compound	symmetry	functional	estimated E_g [eV]
Y9Al10Ga5Ni2Rh	P4mm	ML-DFT-r2SCAN	0.00